Surrogate-model predictions

ML-predicted r2SCAN+rVV10 gives Pm-3m HoTl(110) on Cm InGa3N4(010) [wurtzite (11-20)] (remark: this method failed a lab check: work of separation) a work of separation per unit area of 2.24 J m-2.
ML-predicted r2SCAN+rVV10 gives a rhombohedral GeTe (112̄0)/Mg₃Nb₆O₁₁ (011̄2) junction a work of separation per unit area of 1.41 J m-2.